# Predictions of a model fitted to DFT for possibly hypothetical materials (not simulated directly)

Compound & Symmetry & Case & Functional & Defect formation enthalpy ΔHf [eV] \\
\hline
Sc₆Zr₂N & P-3m1 & neutral missing scandium atom, Sc-rich & ML-DFT-r2SCAN & 2.01 \\
Pd₂SiO₄ & Pnma & neutral missing silicon atom, Si-rich & ML-r2SCAN+U & 11.01 \\
MgFe3Bi4 & I4/mmm & neutral Fe vacancy, Fe-rich & ML-DFT-r2SCAN & -0.37 \\
MnCoGe & P-3m1 & neutral Co vacancy, Co-rich & ML-DFT-r2SCAN & 0.21 \\